Estimated by a model fitted to DFT

Task: estimate the ML-predicted r2SCAN+rVV10 result for tetragonal NbP(101) deposited on hexagonal Pm(0001).
Answer: interface separation energy 3.49 J/m²

Task: estimate the ML-predicted r2SCAN+rVV10 result for C49 HfGe$_2$(021) deposited on hexagonal Ti(0001).
Answer: interface separation energy 3.75 J/m²

Task: estimate the ML-predicted r2SCAN+rVV10 result for the Sr(001)–MgSiN$_2$(100) interface (remark: this method failed its lab check).
Answer: work of interfacial separation per unit area 1.64 J/m²

Task: estimate the ML-predicted r2SCAN+rVV10 result for cubic TiC(100) deposited on cubic CoGa(110).
Answer: interface separation energy 2.41 J/m²

Q: What does ML-predicted r2SCAN+rVV10 give for tetragonal MgSiAs$_2$(110) deposited on L-Mg$_2$NF(101)?
A: The interface separation energy is 1.26 J/m².

Task: estimate the ML-predicted r2SCAN+rVV10 result for B2 PrHg(110) deposited on hexagonal NiAs(10$\bar{1}$0).
Answer: interface separation energy 2.08 J/m²

Q: What does ML-predicted r2SCAN+rVV10 give for monoclinic Nb$_2$O$_5$(100) deposited on orthorhombic BiNbO$_4$(010)?
A: The interface separation energy is 0.87 J/m².

Task: estimate the ML-predicted r2SCAN+rVV10 result for cubic PdCu$_3$(100) deposited on cubic LaPb$_3$(100).
Answer: interface separation energy 2.43 J/m²